* bismuth sesquioxide (Bi2O3) [P63mc, No. 186], (10-10) slab: ML-r²SCAN+rVV10 E_surf 0.5 J m⁻²
* RbIrSe2(0 0 1) slab [C2, No. 5]: ML-r²SCAN+rVV10 E_surf 0.4 J m⁻²
* Ta3Cu3S8(3 3 1) slab [Fd-3m, No. 227]: ML-r²SCAN+D4 E_surf 0.6 J m⁻²
* NiAuBi3 [C2/m], (010) surface: ML-DFT-r2SCAN E_surf 0.4 J m⁻²
* AuScGaBS4(0 1 1) slab [P2221, No. 17]: ML-r²SCAN+rVV10 E_surf 0.5 J m⁻²
* ordered TiSi0.5Ge0.5Rh(1 0 0) slab [Immm, No. 71]: ML-DFT-r2SCAN E_surf 1.9 J m⁻²
* K4Rb2Sn6Se9(11-20) slab [R3c, No. 161]: ML-r²SCAN+rVV10 E_surf 0.3 J m⁻²
* NaBSe3(1 0 0) slab [P21/c, No. 14]: ML-DFT-r2SCAN E_surf 0.1 J m⁻²